Estimated by a model fitted to DFT

The nearest-neighbour pair of Y on the C sublattice and Bi substituting for Si in 4H-SiC was studied in ML-HSE06 (remark: shallow levels aren't counted), where its +1/0 charge-state transition energy above the VBM equals 1.48 eV.
A nearest-neighbor pair of a Cu_i interstitial and substitutional tantalum on the hafnium sublattice in monoclinic HfO2 was studied in ML-predicted HSE06 (remark: shallow levels aren't counted), where its transition level for -1/-2 relative to the VBM equals 5.43 eV.